Surrogate-model predictions for possibly hypothetical materials

Compound & Theory & Remark & Unrelaxed work of separation [J/m²] \\
\hline
crystalline Mo3NbC4 on SiO2 & ML-r2SCAN & a learned potential made the glass & 0.54 \\
crystalline YN on Al2O3, interfacial oxygen 7 nm⁻² & ML-r2SCAN & a learned potential made the glass & 2.98 \\
RhY on amorphous ZrO2 & ML-r2SCAN & a learned potential made the glass & 3.49 \\
crystalline TlBi on Al2O3 & ML-r2SCAN & a learned potential made the glass & 0.29 \\